Neural-network predictions for materials that may not exist

compound; symmetry; theory; intrinsic resistivity at 300 K [μΩ cm]
LaHg3; Pm-3m; ML-DFT (r2SCAN); 34.9
FeSc2TaS6; P21/m; ML-DFT (r2SCAN); 153
ordered Hf0.5Zr2.5Si2; P4/m; ML-DFT (r2SCAN); 41.9
SrC2Au; Cmcm; ML-DFT (r2SCAN); 33.1